According to ML-r2SCAN meta-GGA, HgZn3Se2S2 (space group No. 5) has a clamped-ion dielectric permittivity ε(∞) of 6.7.
According to ML-r2SCAN meta-GGA, GaGe5 (space group No. 166) has an estimated VBM–CBM gap of 0.0 eV.
At the ML-r2SCAN+rVV10 level, a-Te0.5Nb0.33Ge0.09Al0.08O2.125 (remark: a learned potential made the glass) shows an elastic modulus (E) of 58 GPa.
At the ML-HSE06 hybrid DFT level, AlCd2Si2Sb2P3 (space group P21) shows an estimated VBM–CBM gap of 1.7 eV.